Rough figures, taken from calculations and perturbed at random

Formula, Space group, Case, Theory, Remark, Result
YOF, -, "substitutional Si on the Y sublattice diffusing with a Y vacancy in charge state -2, rhombohedral", approximate r2SCAN, -, activation energy for migration (within the (0 0 1) plane) 2.91 eV
ZrN, Fm-3m, "Zn hopping via vacancies, rock-salt, on Zr's site, paired with a vacancy of Zr", approximate r2SCAN, "The lowest form has the vacancy as far from the guest as the definition allows, so they may repel, and be kept together only by the definition", migration barrier (in all three dimensions) 3.58 eV
ZrO2, P21/c, "Cl atom at an interstitial site in the +1 charge state, monoclinic", approximate r2SCAN, The r2SCAN search in 96 sites also met a path whose top is at only about 1.2 eV, migration barrier (within the (1 0 0) plane) 1.7 eV
Al2O3, -, "S on interstitial sites in the +2 charge state, corundum", approximate r2SCAN, -, diffusion barrier (in all three dimensions) 2.24 eV
AlN, P63mc, "Zn migration by the interstitial mechanism, wurtzite, charge 0", approximate r2SCAN, -, migration barrier (within the (0 0 1) plane) 0.88 eV
HfZrO4, Pc, "0 state of Cr_i, ordered ferroelectric, unpaired electrons: 2", approximate HSE06, "If the spin changes on the way, to 4 unpaired electrons, the barrier in r2SCAN could be as low as 1.94 eV; If the spin changes on the way, to 4 unpaired electrons, the barrier in HSE06 could be as low as 1.79 eV", kinetic barrier to long-range diffusion (along [1 0 0]) 2.39 eV